Crystal, Method, Remark, Interfacial work of separation [J/m2]
film of LuPd(100) on Gd2Sn2O7(110), ML-r2SCAN+rVV10, this method failed a lab check, 3.0
film of TiC(100) on ScSe(100), ML-r2SCAN+rVV10, this method failed a lab check, 1.5